# A fitted model's guesses for real and hypothetical materials (not simulated directly)

Calculations on orthorhombic Ca2Al12Fe2Ge3Au (Fmmm) with ML-r²SCAN yield an interband part of Im ε(ω) at a photon energy of 3 eV of 24.0. Calculations on orthorhombic Ti2Au3Al3 (Pmmm) with ML-r²SCAN yield an interband part of Im ε(ω) at a photon energy of 3 eV of 12.1. Calculations on rhombohedral In2Hf5N3 (R-3m) with ML-r²SCAN yield an interband part of Im ε(ω) at a photon energy of 3 eV of 12.7. With ML-r²SCAN, we obtain for orthorhombic Ga4Al5 (Cmmm) an interband part of Im ε(ω) at a photon energy of 3 eV of 5.63. Calculations on monoclinic Ra3Pd4Bi2 (C2/m) with ML-r2SCAN+rVV10 yield an interband part of Im ε(ω) at a photon energy of 3 eV of 9.0. With ML-r²SCAN, we obtain for orthorhombic Pd5Cr6Ag (Cmmm) an interband part of Im ε(ω) at a photon energy of 3 eV of 15.1. Calculations on ZrMg3Zn8 (R3m) with ML-r²SCAN yield an interband part of Im ε(ω) at a photon energy of 3 eV of 17.0. With ML-r²SCAN, we obtain for Zr4Ni2Pt7Au (P4/mmm) an interband part of Im ε(ω) at a photon energy of 3 eV of 25.4. Calculations on orthorhombic Zr3Ag2Zn9 (Immm) with ML-r²SCAN yield an interband part of Im ε(ω) at a photon energy of 3 eV of 10.9. Calculations on triclinic LaAl3Ag8Pd6 (P-1) with ML-r²SCAN yield an interband part of Im ε(ω) at a photon energy of 3 eV of 9.2. Calculations on hexagonal Mo4SiC2P (P-6m2) with ML-r²SCAN yield an interband part of Im ε(ω) at a photon energy of 3 eV of 15.7. With ML-r²SCAN, we obtain for Zr6Nb9Al25 (P4/nmm) an interband part of Im ε(ω) at a photon energy of 3 eV of 15.3. Calculations on Cu2GaTeSe2 (Cmc21) with ML-r²SCAN yield an interband part of Im ε(ω) at a photon energy of 3 eV of 4.14. With ML-r²SCAN, we obtain for Y6Si9AgPt13 (C2/m) an interband part of Im ε(ω) at a photon energy of 3 eV of 11.6. With ML-r²SCAN, we obtain for Rh3Ge7 (Im-3m) an interband part of Im ε(ω) at a photon energy of 3 eV of 25.1. Calculations on monoclinic Au8Ir2Sn (C2/m) with ML-r²SCAN yield an interband part of Im ε(ω) at a photon energy of 3 eV of 11.7. Calculations on tetragonal La2Rh4InGa3 (P-4m2) with ML-r²SCAN yield an interband part of Im ε(ω) at a photon energy of 3 eV of 11.5. Calculations on monoclinic La6SnBi2Te3 (C2/m) with ML-r2SCAN+rVV10 yield an interband part of Im ε(ω) at a photon energy of 3 eV of 8.9. Calculations on YAgAu4Ga2 (R-3m) with ML-r²SCAN yield an interband part of Im ε(ω) at a photon energy of 3 eV of 9.0. With ML-r²SCAN, we obtain for Ba3Mg2Cu4 (C2/m) an interband part of Im ε(ω) at a photon energy of 3 eV of 5.69. Calculations on Hf4AsPTe2 (P2/m) with ML-r2SCAN+rVV10 yield an interband part of Im ε(ω) at a photon energy of 3 eV of 9.9. With ML-r²SCAN, we obtain for PrRu4Zn12 (Im-3) an interband part of Im ε(ω) at a photon energy of 3 eV of 13.9. With ML-r²SCAN, we obtain for TiV2Tc3 (Cmmm) an interband part of Im ε(ω) at a photon energy of 3 eV of 31.5. Calculations on orthorhombic Zr3GaLa4 (Pmmm) with ML-r²SCAN yield an interband part of Im ε(ω) at a photon energy of 3 eV of 12.5. Calculations on PdAuGa (P-62m) with ML-r²SCAN yield an interband part of Im ε(ω) at a photon energy of 3 eV of 11.7. Calculations on hexagonal Pt6RhIr (P-6m2) with ML-r²SCAN yield an interband part of Im ε(ω) at a photon energy of 3 eV of 12.7. Calculations on orthorhombic Sr2PdAuAl4 (Amm2) with ML-r²SCAN yield an interband part of Im ε(ω) at a photon energy of 3 eV of 10.9. Calculations on monoclinic Zr6As2P (C2/m) with ML-r²SCAN yield an interband part of Im ε(ω) at a photon energy of 3 eV of 13.6. With ML-r²SCAN, we obtain for W8Mn (I4/mmm) an interband part of Im ε(ω) at a photon energy of 3 eV of 20.4. Calculations on cubic HfPdAgCa (F-43m) with ML-r²SCAN yield an interband part of Im ε(ω) at a photon energy of 3 eV of 6.42. Calculations on monoclinic Ba3Pb2Sb4 (C2/m) with ML-r2SCAN+rVV10 yield an interband part of Im ε(ω) at a photon energy of 3 eV of 14.6. Calculations on SrPd5Ge3 (Cmcm) with ML-r²SCAN yield an interband part of Im ε(ω) at a photon energy of 3 eV of 8.7.